Surrogate-model predictions

spinel ZnRh2O4 (100)/defect chalcopyrite ZnAl2Te4 (100) interface | surrogate r²SCAN+rVV10 | work of separation per unit area: 1.68 J/m2